Estimates from a network trained on simulations for real and hypothetical materials (not calculations).

At the ML-DFT (r2SCAN) level, Co₃AlSi₅ in C2/c, #15 shows a mean linear CTE at room temperature of 8.5 ×10⁻⁶ K⁻¹.
According to ML-r2SCAN, quasi-harmonic to first order, LaNi₁₂ in I4/mmm, #139 has a r²SCAN orientation-averaged coefficient of linear thermal expansion at room temperature of 11.9 ×10⁻⁶ K⁻¹.
According to ML-DFT (r2SCAN), a V_Sr× center in Sr₄Pt₃Si in Pmm2, #25 (Sr-rich) has an E_f of 2.34 eV.
At the ML-r2SCAN with HSE06 band edges level, a dimolybdenum nitride/aluminum nitride (0001) Schottky contact (remark: this method failed a lab check) shows a Φ_Bn of 2.99 eV.